Values estimated by a neural network for materials that may not exist:

Q: What does ML-r2SCAN+rVV10 give for a hexagonal Nb3Te4(10-10)/cubic gallium nitride (110) junction (remark: this method failed a lab check)?
A: The interface separation energy is 1.34 J/m².

Task: estimate the ML-r²SCAN result for the Te impurity in Ni at T = 850 K.
Answer: grain boundary segregation free energy -0.92 eV

Q: What does ML-HSE give for a substitutional Cr impurity at the Cu site in NdCuS2 in P21/c (remark: further charges may be stable; 4f levels left out)?
A: The transition level ε(+1/0) measured from the VBM is 1.02 eV.

Q: What does ML-r2SCAN+U give for the Ni(LaF4)F(010) surface in C2/c (from the bulk band edges)?
A: The IP is 7.87 eV.

Q: What does ML-r2SCAN+rVV10 give for Cmcm HfGe2(010) on P63/mcm Nb5N6(0001) (remark: this method failed a lab check)?
A: The interface separation energy is 2.51 J/m².

Q: What does an ML model of a dielectric-dependent hybrid with spin–orbit coupling give for the NaTaxSb1−xO3 (x = 0.25)/SrZrxSn1−xO3 (x = 0.5) interface, strained to BaSn0.25Ti0.75O3 (001) (remark: this method failed a lab check)?
A: The valence band discontinuity ΔEv (positive if higher in NaTa0.25Sb0.75O3) is 0.14 eV.

Q: What does ML-r2SCAN+rVV10 give for the dicalcium nitride–1L-WSi2N4 interface?
A: The work of adhesion W_adh for rigid separation is 0.77 J/m².

Q: What does ML-r²SCAN give for the neutral O vacancy in CaHfV2O8 in I-4m2 (O-rich)?
A: The formation energy is 5.14 eV.